We used a machine-learned model to estimate what the named method would give for every value below; these are not calculations or measurements. Some random noise has been added.

In the case of a film of La(001) on Hf-terminated SrHfO3(101) with an amount of C equivalent to 1.56 ML at the interface (remark: not checked against measurements), the relaxed separation energy per unit area from ML-predicted r2SCAN is 0.1 J/m².
According to ML-predicted r2SCAN, the energy of segregation (dopant at the optimal interface site minus dopant in the semiconductor) for an extra Na atom between lattice sites placed at the a-Al0.7Ca0.3O1.35-on-SiGe3(001) interface (remark: an idealized interface; a learned potential made the glass) equals -2.1 eV.
ML-predicted r2SCAN puts the segregation energy per dopant atom for an interface between ZrSi2 and Ge(111) containing the Ag_i defect (remark: an idealized interface) at -2.63 eV.
The binding energy (positive if they attract) (between neutral defects) for Ba on the Ge site paired with Al on the Si site in zinc-blende SiGe (F-43m, alloy in an ordered configuration), according to ML-predicted HSE06, is 0.96 eV.
The table lists the ML-predicted HSE06 pair binding energy (> 0 is attractive) for neutral pair from neutral constituents for an O-site vacancy next to a Ru interstitial defect in cubic yttrium oxide (#206) as 3.1 eV.
For a system consisting of a pair made of a S interstitial defect and a B interstitial defect in anatase titanium dioxide (I4₁/amd), the ML-predicted HSE06 binding energy for neutral defects (positive means attraction) is 1.4 eV.
System: B on a host lattice site sitting between the CaGe film and the Ge(100) surface (remark: an idealized interface); functional: ML-predicted r2SCAN; dopant segregation energy: -0.2 eV.
Checked the ML-predicted HSE06 capture energy (drop in energy on adding one neutral interstitial to the neutral cluster) for α-Ge containing interstitial S attached to a cluster of two Be substituted next to a vacancy and got 5.4 eV.
Going by ML-predicted r2SCAN, the interfacial dopant segregation energy for substitutional Al on the Si site at the interface between Sc3Si5 (AlB2 type with ordered vacancies) and SiGe(110) (remark: an idealized interface) should be -0.5 eV.
Estimated cumulative binding energy for a dopant-vacancy complex of composition Mg3SnV in diamond-cubic Ge (Fd-3m) (remark: all defects neutral) (ML-predicted HSE06): 4.07 eV.
The entry for P on O's site next to interstitial Al in InGaZnO4 (P2/m, an ordered alloy) records the ML-predicted HSE06 binding energy (positive if they attract) (between neutral defects) as 2.5 eV.
Our ML-predicted r²SCAN+rVV10 estimate of the separation energy per unit area (after relaxation, impurity kept on the side that minimizes the energy) for the Pt(111)/corundum-structured Al2O3(0001) junction incorporating 12.8 S atoms per square nanometre (remark: this method failed a lab check: a work of adhesion's change between two substrates) is about 0.5 J/m².
Method: ML-predicted r2SCAN; property: interfacial work of separation (both surfaces relaxed, impurity retained by the one that binds it more strongly); structure: the La(111)/VB(101) junction incorporating S at 5.9 atoms per nm² (remark: not checked against measurements); value: 1.7 J/m².
The work of separation for the Cu(111)/VB(101) interface with 3/4 ML of Cl (remark: this method has passed no lab check, and failed one on pairs that react), according to ML-predicted r²SCAN+rVV10, is 1.8 J/m².
For reference, the ML-predicted HSE06 binding energy of the complex (neutral defects, > 0 is attractive) for P incorporated on the O sublattice next to Pt at an interstitial site in cubic MgO (Fm-3m) is 4.9 eV.
The ML-predicted r2SCAN result for the relaxed adhesion energy (work per area to split the interface, minimized over which surface keeps the impurity) of the La(001)/La2O3(0001) interface after the addition of 7.5 atoms of B per square nanometre (remark: not checked against measurements) is 0.9 J/m².
